amorphous Al62Mg22Si16 oxide | ML-DFT (r2SCAN) (remark: a learned potential made the glass) | estimated band gap including tail states: 4.05 eV
a-SiO2–TiO2–Sc2O3–Ta2O5 (46.6 mol% SiO2, 30.7 mol% TiO2, 13.5 mol% Sc2O3, 9.2 mol% Ta2O5) | ML-DFT (r2SCAN) (remark: a learned potential made the glass) | estimated band gap including tail states: 3.31 eV
amorphous Al46Si38Sc14Mg2 oxynitride with 13% N | ML-DFT (r2SCAN) (remark: a learned potential made the glass) | estimated band gap including tail states: 3.53 eV
a-La2O3–Y2O3–SiO2–Al2O3 (24.8 mol% La2O3, 22.4 mol% Y2O3, 40 mol% SiO2, 12.8 mol% Al2O3) | ML-hybrid DFT (HSE06) (remark: a learned potential made the glass) | estimated band gap including tail states: 5.46 eV
a-TiO2–SiO2–MgO (41 mol% TiO2, 38 mol% SiO2, 21 mol% MgO) | ML-hybrid DFT (HSE06) (remark: a learned potential made the glass) | estimated band gap including tail states: 4.32 eV
a-Si0.74La0.26O1.01N0.57 | ML-hybrid DFT (HSE06) (remark: a learned potential made the glass) | estimated band gap including tail states: 4.38 eV
a-SiO2-SrO-MgO (molar ratio 85:9:6) | ML-hybrid DFT (HSE06) (remark: a learned potential made the glass) | estimated band gap including tail states: 5.59 eV
a-Ta2O5–Al2O3 (54 mol% Ta2O5, 46 mol% Al2O3) | ML-DFT (r2SCAN) (remark: a learned potential made the glass) | estimated band gap including tail states: 3.76 eV
a-Al2O3–SiO2–Sc2O3 (57.1 mol% Al2O3, 31.9 mol% SiO2, 10.9 mol% Sc2O3) | ML-DFT (r2SCAN) (remark: a learned potential made the glass) | estimated band gap including tail states: 4.30 eV
amorphous Si58Al37Y5 oxynitride with 22% N | ML-DFT (r2SCAN) (remark: a learned potential made the glass) | estimated band gap including tail states: 3.70 eV
a-Ta2O5–Sc2O3–TiO2 (36.1 mol% Ta2O5, 31.9 mol% Sc2O3, 31.9 mol% TiO2) | ML-DFT (r2SCAN) (remark: a learned potential made the glass) | estimated band gap including tail states: 3.36 eV
amorphous Si56Al37Ti7 oxide | ML-hybrid DFT (HSE06) (remark: a learned potential made the glass) | estimated band gap including tail states: 4.61 eV
amorphous S72Al21Sr7 oxynitride with 12% N | ML-DFT (r2SCAN) (remark: a learned potential made the glass) | estimated band gap including tail states: 3.73 eV
a-Al0.55Si0.45O0.86N0.57 | ML-hybrid DFT (HSE06) (remark: a learned potential made the glass) | estimated band gap including tail states: 4.24 eV
a-Se52Si21Te19As8 | ML-r²SCAN+D3 (remark: a learned potential made the glass) | estimated band gap Eg excluding band-tail states: 1.71 eV
amorphous Si69Pu31 oxynitride with 40% N | ML-DFT (r2SCAN) (remark: a learned potential made the glass) | estimated band gap including tail states: 2.24 eV